Estimated by a model fitted to DFT

Task: estimate the estimated HSE06 result for Mg on the Si site next to interstitial Na in 4H-SiC (remark: shallow levels aren't counted).
Answer: position of the 0/-1 level above the VBM 0.7 eV

Task: estimate the ML-estimated HSE06 result for the 1NN complex of Y on the Al sublattice with the H_i defect in α-Al2O3 (remark: shallow levels aren't counted).
Answer: +1/-1 charge-state transition energy above the VBM 5.42 eV

Task: estimate the ML-HSE06 result for the nearest-neighbour configuration of Al on the Ti sublattice and one Zr atom in place of a host Ti atom in rutile TiO2 (remark: shallow levels aren't counted).
Answer: transition level above valence band (0/-1) 0.37 eV

Task: estimate the estimated HSE06 result for Sc on Si's site next to Si on N's site in beta-Si3N4 (P63/m) (remark: shallow levels aren't counted).
Answer: transition level above valence band (0/-2) 3.87 eV

Q: What does ML-HSE06 give for interstitial carbon beside a vacancy on the silicon site in diamond cubic Si (Fd-3m) (remark: shallow levels aren't counted)?
A: The transition level above valence band (+1/0) is 0.27 eV.

Q: What does estimated HSE06 give for Nb on Zr's site next to interstitial Cl in monoclinic ZrO2 (remark: shallow levels aren't counted)?
A: The thermodynamic charge transition level (+3/+2) from the valence band is 0.32 eV.

Q: What does ML-estimated HSE06 give for the Fe_Zr-W_Zr pair in HfZrO4 (Pc) (an ordered alloy) (remark: shallow levels aren't counted)?
A: The transition level for +3/+2 relative to the VBM is 0.53 eV.

Task: estimate the ML-HSE06 result for Mg on Si's site next to Sb on Si's site in hafnon (HfSiO4) (remark: shallow levels aren't counted).
Answer: ε(+2/+1) above the valence band maximum 0.37 eV

Q: What does estimated HSE06 give for a complex of a Co interstitial and an extra, interstitial K atom in A-type La2O3 (remark: shallow levels aren't counted)?
A: The +4/+3 ionization level above the VBM is 1.35 eV.

Task: estimate the ML-estimated HSE06 result for a nearest-neighbor pair of a C vacancy and Ga on the C site in diamond (remark: shallow levels aren't counted).
Answer: 0/-1 thermodynamic level (from VBM) 1.46 eV

Task: estimate the ML-estimated HSE06 result for the Ga_O-Ta_La pair in rhombohedral LaAlO3 (R-3c) (remark: shallow levels aren't counted).
Answer: +1/0 ionization level above the VBM 3.98 eV

Q: What does surrogate HSE06 give for B on Ga's site next to interstitial F in InGaZnO4 (P2/m) (an ordered alloy) (remark: shallow levels aren't counted)?
A: The E(0/-1) − E_VBM is 1.34 eV.